Machine-learning estimates, not calculations

compound	functional	remark	ideal work of separation [J m⁻²]
tetragonal AuI(001) covered by cubic TiRe(100)	ML-estimated r2SCAN+rVV10	this method failed a lab check: work of separation	1.5